Machine-learning estimates, not calculations

According to ML-r2SCAN+rVV10, a hexagonal Hf<sub>2</sub>S(10-10)/tetragonal Bi<sub>2</sub>O<sub>2</sub>Se(101) stack (remark: this method failed a lab check: work of separation) has a separation work of 1.7 J m-2.
At the ML-r2SCAN+rVV10 level, C2/m NbSb2(10-1) on P4/mmm TaRu(101) shows a separation work of 2.5 J m-2.